Estimates for ideal, clean interfaces

Bi₂Ir₂O₇(110)/HfSe₃(101̄)
functional: ML-r2SCAN+rVV10
remark: this method failed a lab check: work of separation
work of separation: 1.2 J/m²

CaTiO₃(100) (orthorhombic perovskite type) with a Na(110) overlayer
functional: ML-r2SCAN+rVV10
remark: this method failed a lab check: a work of adhesion's change between two substrates
work of separation: 0.8 J/m²

Mo₅Si₃(100)/V(100)
functional: ML-r2SCAN+rVV10
work of separation: 4.9 J/m²

HoRh(110)/Ca₂Ge(001)
functional: ML-r2SCAN+rVV10
remark: this method failed a lab check: work of separation
work of separation: 1.5 J/m²

Fm-3m Rh2P(110) on P21/c SrNb2O6(010)
functional: ML-r2SCAN+rVV10
remark: this method failed a lab check: work of separation
work of separation: 1 J/m²

Co₂MnSn(111)/HfMo₂(111)
functional: ML-r2SCAN+rVV10
work of separation: 5.1 J/m²

Nb₂AlC(101̄0)/YbPd(110)
functional: ML-r2SCAN+rVV10
work of separation: 1.9 J/m²

NaHF₂(011̄2)/In₄Se₃(010)
functional: ML-r2SCAN+rVV10
work of separation: 0.2 J/m²